Estimated by a model fitted to DFT

## ferroelectric orthorhombic HfO₂, pair made of a substitutional La impurity at the Hf site and interstitial Cr (La(Hf)–Crᵢ)
ML-predicted HSE06 results
binding energy Eb (neutral defects, energy cost of separating the pair): 3.62 eV